Machine-learning estimates, not calculations

Within estimated r2SCAN+rVV10, the B2 HoHg(110)/rhombohedral NdAlO3(11-20) interface (remark: this method failed a lab check: work of separation) is found to have a work of separation of 1.95 J/m².
the CsCl-type VTc(111)/hexagonal LiPd(10-10) interface was studied in estimated r2SCAN+rVV10, where its work of separation equals 3.55 J/m².
the cubic ScPdSb(100)/cubic AgBr(100) interface was studied in estimated r2SCAN+rVV10, where its work of separation equals 0.99 J/m².
Within estimated r2SCAN+rVV10, P-6m2 GaSe(0001) on Pnma SrZnO2(001) is found to have a work of separation of 0.45 J/m².
Within estimated r2SCAN+rVV10, the CaCu5-type YCo5(10-10)/wolframite-type InNbO4(010) interface (remark: this method failed a lab check: work of separation) is found to have a work of separation of 2.4 J/m².
Ga(010) on ZnGa2O4(001) (spinel structure) was studied in estimated r2SCAN+rVV10 (remark: this method failed a lab check: a work of adhesion's change between two substrates), where its work of separation equals 1.34 J/m².
Within estimated r2SCAN+rVV10, the cubic CoAl(100)/tetragonal BaTe3(001) interface (remark: this method failed a lab check: work of separation) is found to have a work of separation of 2.76 J/m².
Within estimated r2SCAN+rVV10, the body-centered cubic V(110)/FeB-type TiB(101) interface is found to have a work of separation of 5.17 J/m².
Within estimated r2SCAN+rVV10, Pm-3m YMg(100) on P63/mmc AuSn(10-10) is found to have a work of separation of 2.61 J/m².
the tetragonal Ti5Se4(110)/cubic AlAs(110) interface was studied in estimated r2SCAN+rVV10 (remark: this method failed a lab check: work of separation), where its work of separation equals 0.56 J/m².
Within estimated r2SCAN+rVV10, the tetragonal Mo3B2(201)/cubic Sc3InN(110) interface is found to have a work of separation of 3.07 J/m².
Within estimated r2SCAN+rVV10, CuPd(110) on a NaTaO3(010) (orthorhombic perovskite type) substrate (remark: this method failed a lab check: a work of adhesion's change between two substrates) is found to have a work of separation of 0.73 J/m².
Within estimated r2SCAN+rVV10, the TiSi2(021) [Cmcm]/hexagonal NiAs(10-10) interface is found to have a work of separation of 2.23 J/m².
the cubic BaSe(100)/chalcopyrite CuBS2(101) interface was studied in estimated r2SCAN+rVV10, where its work of separation equals 0.91 J/m².
the orthorhombic NiSi(001)/tetragonal Ti2N(110) interface was studied in estimated r2SCAN+rVV10, where its work of separation equals 4.14 J/m².
the hexagonal Ru(0001)/pyrite-type PdSb2(111) interface was studied in estimated r2SCAN+rVV10, where its work of separation equals 2.88 J/m².
Within estimated r2SCAN+rVV10, the B2 YbIn(110)/tetragonal Hf3Si2(100) interface is found to have a work of separation of 2.37 J/m².
Within estimated r2SCAN+rVV10, I4/mcm Ta2Si(112) on Pnma Ni3B(010) is found to have a work of separation of 5.74 J/m².
Within estimated r2SCAN+rVV10, the cubic ThN(100)/orthorhombic CaH2(001) interface (remark: this method failed a lab check: work of separation) is found to have a work of separation of 1.12 J/m².
Cmcm CrB(010) on P6/mmm TiB2(10-12) was studied in estimated r2SCAN+rVV10, where its work of separation equals 4.35 J/m².
the tetragonal Y2BiO2(103)/orthorhombic CuSe2(010) interface was studied in estimated r2SCAN+rVV10, where its work of separation equals 0.82 J/m².
the cubic LaSb(100)/tetragonal Rb2CaH4(001) interface was studied in estimated r2SCAN+rVV10 (remark: this method failed a lab check: work of separation), where its work of separation equals 0.52 J/m².
the B2 ThTe(110)/cubic HfRu(111) interface was studied in estimated r2SCAN+rVV10, where its work of separation equals 3.48 J/m².
Within estimated r2SCAN+rVV10, Pnma IrSi(101) on P63/mmc Os(10-11) is found to have a work of separation of 5.04 J/m².